## HoHg(111) (Pm$\bar{3}$m) grown on Sr$_3$BiN(110) (Pm$\bar{3}$m)
ML-r2SCAN+rVV10 results
remark: this method failed a lab check
interfacial work of separation: 1.46 J/m²

## Ti$_2$AlC(0001) (P6$_3$/mmc) grown on ZnS(111)B (F$\bar{4}$3m), lattice match 3
ML-r2SCAN+rVV10 results
remark: this method failed a lab check
interfacial work of separation: 3.43 J/m²

## Si(110) (Fd$\bar{3}$m) grown on InAs(110) (F$\bar{4}$3m)
ML-r2SCAN+rVV10 results
remark: this method failed a lab check
interfacial work of separation: 1.67 J/m²

## KH(110) (Fm$\bar{3}$m) grown on AlGaAs$_2$(100) (P$\bar{4}$m2) [zincblende (110)]
ML-r2SCAN+rVV10 results
remark: this method failed a lab check
interfacial work of separation: 1.32 J/m²